According to ML-r2SCAN+rVV10 with HSE06 band edges, a Li₂O (111)/Bi₂MoO₆ (100) junction, lattice match 2 has a valence band offset of Li₂O with respect to Bi₂MoO₆ of 0.8 eV.